Surrogate-model predictions

I4/mcm Ta2Si(211) on R-3m RbNdS2(10-14) by ML-r²SCAN+rVV10 (remark: this method failed a lab check: work of separation) => work per unit area to separate the interface into two free surfaces 1.18 J m⁻²
film of Fd-3m TiW(100) [bcc (100)] on Fm-3m NbC(100) by ML-r²SCAN+rVV10 => work per unit area to separate the interface into two free surfaces 5.06 J m⁻²